{"compound": "hexagonal LaFe5", "space_group": "No. 191", "method": "ML-r²SCAN", "degree of transport spin polarisation [%]": 39}